Values estimated by a neural network (not calculations)

Calculations on V3GeSb2 (space group Cmcm) with ML-DFT-r2SCAN yield a plasma frequency of 1.69 eV.
With ML-DFT-r2SCAN, we obtain for monoclinic LiGe<sub>2</sub>BO<sub>6</sub> (space group P2<sub>1</sub>) a formation energy of -2.07 eV/atom.
Calculations on the (100) surface of tetragonal GaBe<sub>2</sub>CuTe<sub>4</sub> (space group I-42m) with ML-DFT-r2SCAN yield an ionization energy of 5.03 eV.
Calculations on CsLi2PSe4 (space group I-42m) with ML-DFT-r2SCAN yield a predicted band gap of 1.92 eV.
With ML-DFT-r2SCAN, we obtain for the Ca<sub>2</sub>In/CdTe(001) contact an interface energy of -1.87 J/m².
With ML-DFT-r2SCAN, we obtain for tellurium bismuth germanium oxide glass (Te<sub>0.67</sub>Bi<sub>0.25</sub>Ge<sub>0.08</sub>O<sub>1.875</sub>) (remark: a learned potential made the glass) a static dielectric constant of 22.2.
Calculations on the (011) surface of Ta3GaC (space group Cmcm) with ML-DFT-r2SCAN yield a surface energy of 2.59 J/m2.
With ML-r²SCAN+U, we obtain for Mo2Si4O7(AsO4)4 (space group P-1) (at 300 K) an isotopically pure lattice thermal conductivity of 2.12 W/(m K).